Neural-network predictions for possibly hypothetical materials

[ML-HSE06 hybrid DFT] ZnS (P3m1), substitutional As impurity at the S site (remark: further charges may be stable): (0/+) CTL above the VBM = 0.5 eV
[an ML model of a dielectric-dependent hybrid + spin-orbit coupling] interface of BaSnxTi1−xO3 (x = 0.25) with SrHfxSn1−xO3 (x = 0.5), pseudomorphic on KNbO3(001) (remark: this method failed a lab check): valence band lineup (BaSn0.25Ti0.75O3 measured from SrHf0.5Sn0.5O3) = 0.7 eV
[ML-r2SCAN+U] VAlO4 (P-42c): predicted band gap = 3.5 eV
[ML-r2SCAN+rVV10] HgSc3Sr2B9S21 (P1) (remark: without LO-TO splitting): maximum zone-center phonon frequency (no LO-TO splitting) = 865 cm^-1
[ML-r2SCAN+rVV10] AlLiB2Te4 (I-4): predicted band gap = 1.6 eV
[ML-r2SCAN meta-GGA] CoPd3Sn4 (I4/mmm): E_form = -0.3 eV per atom
[ML-r2SCAN meta-GGA] ZnRbP(11-24) surface (P6_3/mmc): surface energy = 0.5 J/m^2
[ML-r2SCAN meta-GGA] Ta15C8In (Cm): B_0 = 253 GPa
[ML-r2SCAN meta-GGA] melt-quenched amorphous SiLaYON (30.2 at.% Si, 4.9 at.% La, 2.6 at.% Y, 42.9 at.% O and 19.3 at.% N) (remark: a learned potential made the glass): ΔE_f = -2.4 eV per atom
[ML-r2SCAN+rVV10] melt-quenched amorphous hafnium phosphorus oxide (P/(Hf+P) = 0.47) (remark: a learned potential made the glass): energy of formation = -3.1 eV per atom
[ML-r2SCAN meta-GGA] AlCa2LiSi2 (Pmc2_1): B_0 = 52 GPa
[ML-r2SCAN, quasi-harmonic to first order] GaPd2Ca (Fm-3m): mean linear thermal expansion coefficient at 300 K from r2SCAN = 24 ppm/°C
[ML-r2SCAN+rVV10 with HSE06 band edges] P21/c Pt5Se4(001) on P63/mmc MoTe2(0001) (remark: this method failed a lab check): electron injection barrier = 0.7 eV
[ML-r2SCAN meta-GGA] Pt2IrTi (Pmmn), neutral Pt vacancy defect, Pt-rich: formation enthalpy = 1.9 eV
[ML-GW (G0W0 from r2SCAN)] GaCd2AgSe4 (I-42m): predicted band gap = 1.5 eV
[ML-r2SCAN+rVV10] Os(0001) bonded to rock salt-structured SrO(001) (remark: this method failed a lab check): work of separation = 1.0 J/m^2